| formula | system | method | remark | defect's formation energy in mid-gap, under the growth that favours it [eV] |
|---|---|---|---|---|
| antifluorite Mg$_2$C | As$_\text{i}$ | an ML model of the study of a defect (r2SCAN, against HSE06's band edges) | further charges may be stable | 5.7 |